At the ML-DFT-r2SCAN level, Ga3AuBa2Ge4 (space group No. 115) shows a mean sound velocity vm of 2.14 km/s.
According to ML-DFT-r2SCAN, Ti2Rh5HfSc2 (space group No. 127) has an Im ε_inter at ħω = 1 eV of 29.2.